Estimated by a model fitted to DFT

Compound  Theory  Remark  Work of separation [J/m²]
P21/m Zn3Mo2O9(101) on Pa-3 MgTe2(100)  ML-r2SCAN+rVV10  -  0.6
cubic ThN(100) grown on tetragonal RuO$_2$(110)  ML-r2SCAN+rVV10  -  4.6
cubic Pt(110) grown on orthorhombic Ca$_3$Ti$_2$O$_7$(100)  ML-r2SCAN+rVV10  this method failed a lab check: work of separation  1.6
trigonal PdTe$_2$(0001) grown on tetragonal TiAlN$_2$(001) [rock salt (100)]  ML-r2SCAN+rVV10  -  1.5
cubic TbZn(111) grown on hexagonal Li$_3$As(10$\bar{1}$0)  ML-r2SCAN+rVV10  this method failed a lab check: work of separation  1.4
hexagonal TaSi$_2$(10$\bar{1}$0) grown on tetragonal NbGa$_3$(101)  ML-r2SCAN+rVV10  -  3.2
monoclinic CoGe(001) grown on tetragonal AlInAs$_2$(001) [zincblende (100)]  ML-r2SCAN+rVV10  this method failed a lab check: work of separation  2
orthorhombic TlF$_3$(010) grown on hexagonal ZnO(10$\bar{1}$0)  ML-r2SCAN+rVV10  -  1